Within ML-r2SCAN with HSE06 band edges, an O vacancy defect in manganese osmium oxide MnOs2O6 (space group #60) (remark: further charges may be stable) is found to have an E(+/0) - E_VBM of 0.84 eV.
Within ML-HSE06, a F substitutional on O in indium aluminum oxide InAlO3 (space group #194) (remark: further charges may be stable) is found to have an E(+/0) - E_VBM of 4.05 eV.
A N substitutional on Ge in ordered Ge0.25Si0.75 (space group #115) was studied in ML-r2SCAN with HSE06 band edges (remark: further charges may be stable), where its E(+/0) - E_VBM equals 0.26 eV.
A N substitutional on O in silver gold oxide AgAuO2 (space group #14) was studied in ML-r2SCAN with HSE06 band edges (remark: further charges may be stable), where its E(+/0) - E_VBM equals 0.29 eV.
A C substitutional on N in Ba3NF3 (space group #11) was studied in ML-DD-RSH-CAM (remark: further charges may be stable), where its E(+/0) - E_VBM equals 1.77 eV.
Interstitial O in YInO3 (space group P63cm) was studied in ML-HSE06 (remark: further charges may be stable), where its E(+/0) - E_VBM equals 0.81 eV.
Within ML-DD-RSH-CAM, an interstitial H atom in sodium mercury selenide Na2HgSe2 (space group #139) (remark: further charges may be stable) is found to have an E(+/0) - E_VBM of 2.00 eV.
Within ML-r2SCAN with HSE06 band edges, interstitial N in BAl2N3 (space group #9) (remark: further charges may be stable) is found to have an E(+/0) - E_VBM of 1.86 eV.